Estimated by a model fitted to DFT

Q: What does ML-estimated r2SCAN+rVV10 give for Si-terminated A15-structured Mo₃Si(110) with an AgMg(110) overlayer (remark: this method has passed no lab check, and failed one on pairs that react)?
A: The work of separation is 2.12 J/m^2.